U2Co6Al19 [C2/m] by ML-DFT-r2SCAN => width of the photon-energy range with hyperbolic dispersion 0.000 eV
Ca2Pr2Al4Ge5 [P63mc] by ML-DFT-r2SCAN => width of the photon-energy range with hyperbolic dispersion 0.000 eV
orthorhombic Sc2RuAs [No. 38] by ML-DFT-r2SCAN => width of the photon-energy range with hyperbolic dispersion 0.000 eV
tetragonal Ba8Sb5S [No. 82] by ML-r²SCAN+rVV10 => width of the photon-energy range with hyperbolic dispersion 0.000 eV
orthorhombic Pd2SiAs [No. 26] by ML-DFT-r2SCAN => width of the photon-energy range with hyperbolic dispersion 0.000 eV
tetragonal ScTiCu4Ga2 [No. 141] by ML-DFT-r2SCAN => width of the photon-energy range with hyperbolic dispersion 0.000 eV
tetragonal BaGa4Zn8 [No. 139] by ML-DFT-r2SCAN => width of the photon-energy range with hyperbolic dispersion 0.000 eV
hexagonal Sm5Si3Fe [No. 193] by ML-DFT-r2SCAN => width of the photon-energy range with hyperbolic dispersion 0.000 eV
LaAuIn [P-62m] by ML-DFT-r2SCAN => width of the photon-energy range with hyperbolic dispersion 0.000 eV
monoclinic TaV5C3 [No. 12] by ML-DFT-r2SCAN => width of the photon-energy range with hyperbolic dispersion 0.000 eV
rhombohedral Ti2ZnN [No. 166] by ML-DFT-r2SCAN => width of the photon-energy range with hyperbolic dispersion 0.000 eV
Ti5CrC6 [C2/m] by ML-DFT-r2SCAN => width of the photon-energy range with hyperbolic dispersion 0.000 eV
orthorhombic WPd4Au [No. 47] by ML-DFT-r2SCAN => width of the photon-energy range with hyperbolic dispersion 0.000 eV
monoclinic YMoB3 [No. 11] by ML-DFT-r2SCAN => width of the photon-energy range with hyperbolic dispersion 0.000 eV
monoclinic TiCu2Au2 [No. 12] by ML-DFT-r2SCAN => width of the photon-energy range with hyperbolic dispersion 0.000 eV
rhombohedral Ca3SbMo3P2 [No. 166] by ML-r²SCAN+rVV10 => width of the photon-energy range with hyperbolic dispersion 0.040 eV
tetragonal CaLa2As3Ir3 [No. 109] by ML-DFT-r2SCAN => width of the photon-energy range with hyperbolic dispersion 0.000 eV
tetragonal La2Rh3PdGe4 [No. 115] by ML-r²SCAN+rVV10 => width of the photon-energy range with hyperbolic dispersion 0.000 eV
Ca3Pt12As [P4/mmm] by ML-DFT-r2SCAN => width of the photon-energy range with hyperbolic dispersion 0.000 eV
hexagonal LaZr6Sn6 [No. 191] by ML-DFT-r2SCAN => width of the photon-energy range with hyperbolic dispersion 0.000 eV
NiIn6Sb2 [P-62m] by ML-r²SCAN+rVV10 => width of the photon-energy range with hyperbolic dispersion 0.000 eV
orthorhombic AgZn2Si2 [No. 65] by ML-DFT-r2SCAN => width of the photon-energy range with hyperbolic dispersion 0.000 eV
rhombohedral LaCo2Al [No. 166] by ML-DFT-r2SCAN => width of the photon-energy range with hyperbolic dispersion 0.000 eV
LaYMgZn [P4mm] by ML-DFT-r2SCAN => width of the photon-energy range with hyperbolic dispersion 0.000 eV
monoclinic As2SbSe4 [No. 12] by ML-r²SCAN+rVV10 => width of the photon-energy range with hyperbolic dispersion 0.036 eV
trigonal V3Cr8Al [No. 156] by ML-DFT-r2SCAN => width of the photon-energy range with hyperbolic dispersion 0.000 eV
Ce3Hf6Zr3B2Au3N7 [Pm] by ML-DFT-r2SCAN => width of the photon-energy range with hyperbolic dispersion 0.000 eV
orthorhombic Mg8Ga5Cu4Pd [No. 26] by ML-DFT-r2SCAN => width of the photon-energy range with hyperbolic dispersion 0.000 eV
Ca2Pd4GeGa3 [P-4m2] by ML-DFT-r2SCAN => width of the photon-energy range with hyperbolic dispersion 0.000 eV
tetragonal EuAsBr [No. 140] by ML-r²SCAN+rVV10 => width of the photon-energy range with hyperbolic dispersion 0.007 eV
Sr2AuRhIn4 [Amm2] by ML-DFT-r2SCAN => width of the photon-energy range with hyperbolic dispersion 0.000 eV
Ba9YMg15Zn19 [Pmmm] by ML-DFT-r2SCAN => width of the photon-energy range with hyperbolic dispersion 0.000 eV